Values estimated by a neural network for materials that may not exist:

[ML-r2SCAN with hybrid band edges] InAs channel with an a-Sc₀.₆Si₀.₄O₁.₀₃N₀.₄₄ dielectric (remark: a learned potential made the glass; this method failed a lab check): electron barrier = 3.39 eV
[ML-r2SCAN with hybrid band edges] amorphous Pr0.8B0.2O1.5 on Ge (remark: a learned potential made the glass; this method failed a lab check; 4f levels left out): electron barrier = 2.87 eV
[ML-r2SCAN with hybrid band edges] 4H-SiC channel with an a-Tb₂O₃ dielectric (remark: a learned potential made the glass; this method failed a lab check; 4f levels left out): electron barrier = -0.34 eV
[ML-r2SCAN with hybrid band edges] GaN channel with an a-MgO₀.₆₁N₀.₂₆ dielectric (remark: a learned potential made the glass; this method failed a lab check): electron barrier = -0.05 eV
[ML-r2SCAN with hybrid band edges] 4H-SiC channel with an a-Zr₂Tm₂O₇ dielectric (remark: a learned potential made the glass; this method failed a lab check; 4f levels left out): electron barrier = 0.34 eV
[ML-r2SCAN with hybrid band edges] InAlAs₂ channel with an a-La₀.₉Al₀.₁O₀.₉₁N₀.₃₉ dielectric (remark: a learned potential made the glass; this method failed a lab check): electron barrier = 1.04 eV
[ML-r2SCAN with hybrid band edges] GaN channel with an a-Mg₀.₇Hf₀.₃O₁.₃ dielectric (remark: a learned potential made the glass; this method failed a lab check): electron barrier = 1.41 eV
[ML-r2SCAN with hybrid band edges, after melting in r2SCAN] SiGe channel with an a-Ta₀.₇Ti₀.₃O₂.₃₅ dielectric (remark: this method failed a lab check): electron barrier = 0.79 eV
[ML-r2SCAN with hybrid band edges] GaN channel with an a-Zr₀.₇Ta₀.₃O₂.₁₅ dielectric (remark: a learned potential made the glass; this method failed a lab check): electron barrier = 1.31 eV
[ML-r2SCAN with hybrid band edges] 4H-SiC channel with an a-Hf₀.₆Sc₀.₄O₁.₅₄N₀.₁₇ dielectric (remark: a learned potential made the glass; this method failed a lab check): electron barrier = 0.52 eV
[ML-r2SCAN with hybrid band edges] GaN channel with an a-Ta₀.₅Ga₀.₅O₁.₇₁Si₀.₁₉ dielectric (remark: a learned potential made the glass; this method failed a lab check): electron barrier = 1.68 eV
[ML-r2SCAN with hybrid band edges] 4H-SiC channel with an a-Si₀.₈B₀.₂O₁.₉ dielectric (remark: a learned potential made the glass; this method failed a lab check): electron barrier = 3.29 eV